Estimates from a network trained on simulations for known or invented materials:

ML-r2SCAN+rVV10 with HSE06 band edges predicts that monolayer MoSe2 on Sc(10-10) (remark: this method failed a lab check) has a Schottky barrier to the conduction band of 0.95 eV.
ML-r2SCAN+rVV10 with HSE06 band edges gives ML MoSSe (S side down) supported on Tl (0001) (remark: this method failed a lab check) a Schottky barrier to the conduction band of 0.17 eV.
ML-r2SCAN+rVV10 with HSE06 band edges gives ML MoSSe (Se side down) supported on TiTe2 (remark: this method failed a lab check) a Schottky barrier to the conduction band of 1.32 eV.
ML-r2SCAN+rVV10 with HSE06 band edges gives monolayer PbI2 on Ru(10-11) (remark: this method failed a lab check) a Schottky barrier to the conduction band of 0.38 eV.
ML-r2SCAN+rVV10 with HSE06 band edges gives ML HfSe2 supported on Os (0001) (remark: this method failed a lab check) a Schottky barrier to the conduction band of 0.32 eV.
ML-r2SCAN+rVV10 with HSE06 band edges gives ML MoSe2 supported on 1T-TaS2 (remark: this method failed a lab check) a Schottky barrier to the conduction band of 1.27 eV.
ML-r2SCAN+rVV10 with HSE06 band edges gives ML MoSi2N4 supported on MoSi2 (110) (remark: this method failed a lab check) a Schottky barrier to the conduction band of 0.24 eV.
ML-r2SCAN+rVV10 with HSE06 band edges predicts that monolayer SnS2 on PdTe2 (remark: this method failed a lab check) has a Schottky barrier to the conduction band of 0.26 eV.
ML-r2SCAN+rVV10 with HSE06 band edges gives monolayer SnS2 on Cu(100) (remark: this method failed a lab check) a Schottky barrier to the conduction band of 0.47 eV.
ML-r2SCAN+rVV10 with HSE06 band edges gives ML HfS2 supported on NbSe2 (remark: this method failed a lab check) a Schottky barrier to the conduction band of 0.83 eV.
ML-r2SCAN+rVV10 with HSE06 band edges gives ML PtS2 supported on Ag (110) (remark: this method failed a lab check) a Schottky barrier to the conduction band of 0.77 eV.
ML-r2SCAN+rVV10 with HSE06 band edges gives monolayer PbI2 on Co(0001) (remark: this method failed a lab check) a Schottky barrier to the conduction band of -0.04 eV.
ML-r2SCAN+rVV10 with HSE06 band edges gives ML Bi2Se3 supported on NbS2 (remark: this method failed a lab check) a Schottky barrier to the conduction band of 0.52 eV.
ML-r2SCAN+rVV10 with HSE06 band edges predicts that ML ZrS3 supported on Sn (101) (remark: this method failed a lab check) has a Schottky barrier to the conduction band of 0.10 eV.
ML-r2SCAN+rVV10 with HSE06 band edges predicts that ML PtSe2 supported on Sn (101) (remark: this method failed a lab check) has a Schottky barrier to the conduction band of 0.73 eV.
ML-r2SCAN+rVV10 with HSE06 band edges gives monolayer GaTe on Pb(100) (remark: this method failed a lab check) a Schottky barrier to the conduction band of 0.49 eV.